# A fitted model's guesses for materials that may not exist (not simulated directly)

Calculations on AcOHSe (#11) with ML-HSE06 yield a predicted electronic band gap of 3.5 eV.
With ML-HSE06, we obtain for Sc2MgS4 (#62) a predicted electronic band gap of 2.7 eV.
With ML-HSE06, we obtain for KTl(HF2)2 (I422) a predicted electronic band gap of 6.0 eV.
With ML-HSE06, we obtain for WP2O8 (#164) a predicted electronic band gap of 3.0 eV.